Neural-network predictions for real and hypothetical materials:

LiPSeS2 (C2/m), F substituting for S, defect formation energy minimized over growth conditions
functional: ML-r2SCAN with HSE06 band edges
remark: further charges may be stable
E_form (E_F at midgap): 1.3 eV

Na2SiO2(OH)2·4H2O (P-1), Mg substituting for Na, defect formation energy minimized over growth conditions
functional: ML-r2SCAN+rVV10 with HSE06 band edges
remark: further charges may be stable
E_form (E_F at midgap): 1.2 eV

AgHg2BS4 (I-4), Cl in an interstitial position
functional: an ML model of the study of a defect (r2SCAN, against HSE06's band edges)
remark: further charges may be stable
mid-gap defect formation energy in the most favourable chemical-potential limit: 1.9 eV

La2Fe2O2TeS (P4mm), Te vacancy defect, defect formation energy minimized over growth conditions
functional: ML-r2SCAN with HSE06 band edges
remark: further charges may be stable
E_form (E_F at midgap): 1.8 eV

Be6Cr2Hg2GeO16 (Pmmm), Sb on Ge's site, in the growth that favours it most
functional: ML-r2SCAN with HSE06 band edges
remark: further charges may be stable
E_form (E_F at midgap): 0.1 eV

GaAlAsP (R3m), vanadium substituting for Al
functional: an ML model of the study of a defect (r2SCAN, against HSE06's band edges)
remark: further charges may be stable
mid-gap defect formation energy in the most favourable chemical-potential limit: 1.4 eV

ZnO (zinc oxide) (P63mc), Pd substituting for Zn, defect formation energy minimized over growth conditions
functional: ML-r2SCAN with HSE06 band edges
remark: further charges may be stable
E_form (E_F at midgap): 2.3 eV

RbAgHfSe3 (Cmcm), Hf vacancy defect, defect formation energy minimized over growth conditions
functional: ML-r2SCAN+rVV10 with HSE06 band edges
remark: further charges may be stable
E_form (E_F at midgap): 0.9 eV

GeSiS3 (P21/c), Sc on Si's site, in the growth that favours it most
functional: ML-r2SCAN+rVV10 with HSE06 band edges
remark: further charges may be stable
E_form (E_F at midgap): 1.0 eV

SrInSe2 (P1), In self-interstitial, defect formation energy minimized over growth conditions
functional: ML-r2SCAN+rVV10 with HSE06 band edges
remark: further charges may be stable
E_form (E_F at midgap): 0.9 eV

C26H38N2 (P-1), N vacancy, in the growth that favours it most
functional: ML-r2SCAN with HSE06 band edges
remark: further charges may be stable
E_form (E_F at midgap): 1.4 eV

Ag2GaBS4 (I-4), Si substituting for B, defect formation energy minimized over growth conditions
functional: ML-r2SCAN with HSE06 band edges
remark: further charges may be stable
E_form (E_F at midgap): 1.0 eV

Y2HfO5 (P21/c), Sr substituting for Y, defect formation energy minimized over growth conditions
functional: ML-r2SCAN with HSE06 band edges
remark: further charges may be stable
E_form (E_F at midgap): -0.1 eV

RaMnS2 (Cmcm), Ra on the S site, defect formation energy minimized over growth conditions
functional: ML-r2SCAN+rVV10 with HSE06 band edges
remark: further charges may be stable
E_form (E_F at midgap): 3.8 eV

Cd2MgWO6 (C2/c), O vacancy, in the growth that favours it most
functional: ML-r2SCAN with HSE06 band edges
remark: further charges may be stable
E_form (E_F at midgap): -0.3 eV

ZnS (zinc sulfide) (P63mc), F substituting for S, defect formation energy minimized over growth conditions
functional: ML-r2SCAN with HSE06 band edges
remark: further charges may be stable
E_form (E_F at midgap): 1.0 eV

LiBe4N3 (R-3m), Al substituting for Be
functional: an ML model of the study of a defect (r2SCAN, against HSE06's band edges)
remark: further charges may be stable
mid-gap defect formation energy in the most favourable chemical-potential limit: 1.3 eV

CuInSiS4 (I-4), Mg on Cu's site, in the growth that favours it most
functional: ML-r2SCAN with HSE06 band edges
remark: further charges may be stable
E_form (E_F at midgap): 0.4 eV

ZrS3 (zirconium trisulfide) (P21/m), Cl substituting for S, defect formation energy minimized over growth conditions
functional: ML-r2SCAN+rVV10 with HSE06 band edges
remark: further charges may be stable
E_form (E_F at midgap): 0.5 eV

KSrBiTeO6 (P21), K vacancy defect, defect formation energy minimized over growth conditions
functional: ML-r2SCAN with HSE06 band edges
remark: further charges may be stable
E_form (E_F at midgap): 0.2 eV

GaAl3P4 (P-43m), Fe substituting for Al, defect formation energy minimized over growth conditions
functional: ML-r2SCAN with HSE06 band edges
remark: further charges may be stable
E_form (E_F at midgap): 1.5 eV

Na2Pd3O4 (Immm), H in an interstitial position
functional: an ML model of the study of a defect (r2SCAN, against HSE06's band edges)
remark: further charges may be stable
mid-gap defect formation energy in the most favourable chemical-potential limit: 1.6 eV

AgZnInS3 (Cm), Ag on the Zn site, defect formation energy minimized over growth conditions
functional: ML-r2SCAN+rVV10 with HSE06 band edges
remark: further charges may be stable
E_form (E_F at midgap): 0.1 eV

SrCd2Te2O7 (C2), C substituting for O, defect formation energy minimized over growth conditions
functional: ML-r2SCAN+rVV10 with HSE06 band edges
remark: further charges may be stable
E_form (E_F at midgap): 5.2 eV